Rough figures, taken from calculations and perturbed at random.

With exchange and correlation described by approximate DFT (r2SCAN), the E<sub>b</sub> (N<sub>O</sub> (q = 0) + N<sub>O</sub> (q = +2) ⇌ (N<sub>O</sub>-N<sub>O</sub>) (q = +2), positive if bound) for N on O's site next to N on O's site in hexagonal La2O3 (P-3m1) (remark: the host may rearrange around N_O(+2); a level of N_O–N_O may be missing) is 3.43 eV.
For Al on Ti's site next to interstitial H in anatase TiO2 (I41/amd), the E<sub>b</sub> (neutral pair from neutral constituents, positive if bound) expected from approximate hybrid DFT (HSE06) is 3.8 eV.
The approximate hybrid DFT (HSE06) data give the dopant energy in bulk In<sub>0.5</sub>Al<sub>0.5</sub>As relative to bulk In<sub>0.5</sub>Ga<sub>0.5</sub>As for the Sb-on-As substitutional defect at the interface of In<sub>0.5</sub>Al<sub>0.5</sub>As on (001)-oriented In<sub>0.5</sub>Ga<sub>0.5</sub>As (1.44·10¹⁴ at./cm²) as about 0.1 eV.
The approximate r2SCAN+rVV10 with HSE06 band edges functional places the CBM of Cu<sub>2</sub>WS<sub>4</sub> relative to HfO<sub>2</sub> for tetragonal Cu<sub>2</sub>WS<sub>4</sub> (001)/t-HfO<sub>2</sub> (100) at about -3.84 eV.
The value we adopt for the approximate hybrid DFT (HSE06) migration barrier for 3D percolation of diffusion of interstitial vanadium in zinc blende AlAs (charge state +2, unpaired electrons: 3) is 1.86 eV.
Evaluating the segregation energy with respect to a bulk site for the P dopant occupying Si site 2 in layer 2 of an amorphous Ti<sub>0.50</sub>(Si,Ge)0.50 contact to Si<sub>0.5</sub>Ge<sub>0.5</sub> (3 Ge and 1 Si nearest neighbors, sample 11) with approximate r2SCAN (VASP, relaxed) gives -0.3 eV.
Going by approximate hybrid DFT (HSE06), the E<sub>b</sub> (neutral pair from neutral constituents, positive if bound) for a fluorine–carbon defect pair (F<sub>O</sub>–C<sub>O</sub>) in monoclinic HfO<sub>2</sub> should be 3.10 eV.
Our approximate r2SCAN (VASP, relaxed) estimate of the ΔΦ<sub>Bn</sub> for the P-on-Ge defect in atomic layer 2 (site 2, next to 4 Ge atoms) of the Ge/amorphous Ti<sub>0.50</sub>Ge<sub>0.50</sub> junction, sample 1 is -0.38 eV.
